Task: estimate the ML-r2SCAN+rVV10 result for Sn(100) on BaO-ended BaSnO3(001) (cubic perovskite structure) (remark: this method failed a lab check).
Answer: W_sep 0.60 J m-2

Q: What does ML-DFT-HSE06 give for KGd3O2NI3 (space group Fmmm)?
A: The predicted VBM–CBM gap is 3.11 eV.

Q: What does ML-r2SCAN+rVV10 give for the Ti2CCl2/single-layer WSSe (S side down) contact?
A: The unrelaxed work of separation W_sep is 0.29 J m-2.

Task: estimate the ML-HSE06 + SOC result for the In0.75Al0.25As0.9375P0.0625/In0.125Al0.875Sb heterojunction, coherently strained to (001)-oriented InSb (remark: this method failed a lab check).
Answer: barrier height for holes going from In0.75Al0.25As0.9375P0.0625 to In0.125Al0.875Sb -0.04 eV

Task: estimate the ML-r2SCAN+U result for a (112)-oriented surface of Lu2Mn2V16Si6O39 (space group P-4m2).
Answer: E_vac − E_VBM 4.30 eV

Task: estimate the ML model of the study of a defect (r2SCAN, against HSE06's band edges) result for the point defect H_i in Cu2CdPtSeS3 (space group Cm) (remark: further charges may be stable).
Answer: formation energy of the defect with the Fermi level at mid-gap, under growth conditions that favour it 1.23 eV

Q: What does ML-r2SCAN+U and PBEsol+U give for AgAu2V3O12 (space group C2/c)?
A: The ε_inf is 6.92.

Task: estimate the ML-r2SCAN with HSE06's shift result for non-crystalline Sn-Ge-Lu-O (cation ratio Sn:Ge:Lu = 77:18:5) (remark: a learned potential made the glass; this method failed a lab check).
Answer: predicted band gap energy by the Tauc method 2.45 eV

Task: estimate the ML-r2SCAN+rVV10 result for P2_13 RhSi(110)/Pmc2_1 AlInN2(100) [wurtzite (11-20)] (remark: this method failed a lab check).
Answer: W_sep 2.46 J m-2

Q: What does ML-DFT-r2SCAN give for the Be impurity in Cu at T = 900 K?
A: The GB segregation free energy is -0.39 eV.

Q: What does ML-DFT-r2SCAN give for a-Fe-B-Zr-Hf (36 at.% B, 10 at.% Zr and 8 at.% Hf, balance Fe) (remark: a learned potential made the glass)?
A: The ρ is 7.84 g/cm3.

Q: What does ML-G0W0 with spin-orbit coupling give for Al2GaSiGeAs3 (space group P4_2nm)?
A: The predicted VBM–CBM gap is 1.53 eV.

Task: estimate the ML-DFT-HSE06 result for Ca3SiO5 (space group P-43m).
Answer: ε_inf 2.83

Task: estimate the ML-DFT-r2SCAN result for a (111)-oriented surface of Ca5V9Se6S12 (space group P-43n).
Answer: E_vac − EF 4.44 eV

Q: What does ML-r2SCAN, quasi-harmonic to first order give for EuCo2Ga3 (space group Cmcm)?
A: The direction-averaged linear expansion coefficient αL(300 K) computed with the r2SCAN functional is 13.7 ppm/°C.

Q: What does ML-DFT-r2SCAN give for a Cd3Ti/HfO2 gate stack (remark: a learned potential made the glass)?
A: The unrelaxed work of separation is 1.59 J m-2.

Task: estimate the ML-DFT-r2SCAN result for amorphous Mg52Al33Ta15 oxide (remark: a learned potential made the glass).
Answer: predicted Eg including tail states 3.96 eV

Task: estimate the ML-r2SCAN+rVV10 result for BaLaSe2F (space group P4/mmm) (at T = 300 K).
Answer: lattice contribution to thermal conductivity in the isotopically pure limit 1.58 W/(m·K)

Q: What does ML-r2SCAN+rVV10 with HSE06 band edges give for an Au(111)/TiO2-terminated BaTiO3(001) (cubic perovskite structure) stack?
A: The n-type barrier height is 0.54 eV.

Q: What does ML-DFT-r2SCAN give for NaCaScGeO5 (space group Cmme)?
A: The ε_inf is 3.32.

Q: What does ML-DFT-r2SCAN give for Al3PdZn2 (space group Cmmm)?
A: The ωp is 6.48 eV.

Q: What does ML-DFT-r2SCAN give for amorphous Lu41W29Si30 oxide (remark: a learned potential made the glass)?
A: The zero-frequency dielectric constant is 9.5.

Task: estimate the ML-r2SCAN+rVV10 with HSE06 band edges result for an I-42d CuAlS2(110)/P2_1/m ZrS3(001) stack.
Answer: barrier height for holes going from CuAlS2 to ZrS3 0.82 eV

Q: What does ML-DFT-r2SCAN give for amorphous Ge17In3Se80 (remark: a learned potential made the glass)?
A: The zero-frequency dielectric constant is 8.6.